However they are worded, all statements below give machine-learned estimates of the named method's results, not calculations or measurements. Some random noise has been added.

What does ML-r2SCAN+rVV10 give for the work of separation (relaxed separated slabs minus the joined interface, per unit area, with the impurity on its preferred side) of the Cr(110)/rock salt-type TaN(001) stack with 3.5 O atoms per square nanometre between the layers (remark: this method has passed no lab check, and failed one on pairs that react)? about 2.6 J/m².
ML-r2SCAN predicts the work of separation after relaxation for a layer of Cu3Au(111) on a substrate of C49-type TiSi2(111) with a sheet density of 8.0e14 F atoms per cm² sandwiched between them (remark: not checked against measurements) to be 0.56 J/m2.
Using ML-r2SCAN+rVV10, we find that the work of separation after relaxation for SrMoO3(110) (cubic perovskite structure) covered first with 6.8e14 Cl atoms per square centimetre and then with Pd(001) (remark: this method has passed no lab check, and failed one on pairs that react) is 0.74 J/m².
We consider Sn(100) deposited over 1.4e15 atoms/cm² of N on Co-ended CoSi(111) (FeSi structure) (remark: this method has passed no lab check, and failed one on pairs that react), for which the ML-r2SCAN+rVV10 work of separation (relaxed separated slabs minus the joined interface, per unit area, with the impurity on its preferred side) is about 1.21 J/m2.
What does ML-r2SCAN+rVV10 give for the work of separation (relaxed, with the impurity staying on whichever surface gives the lower energy) of a film of In(101) on C-ended tungsten carbide-type WC(0001) with 1.14 ML of B at the interface (remark: this method has passed no lab check, and failed one on pairs that react)? 0.86 J/m2.
The ML-r2SCAN+rVV10 value of the relaxed separation work for the Au(001)/rutile-type IrO2(100) stack with N impurities at 5.9e14 cm⁻² between the layers (remark: this method has passed no lab check, and failed one on pairs that react) is 0.4 J/m².
